# Predictions of a model fitted to DFT for real and hypothetical materials (not calculations)

Calculations on Au2 Ca1 Zn2 (space group I4/mmm, No. 139) with ML-DFT-r2SCAN yield an ε″ (interband, 1 eV) of 31.9.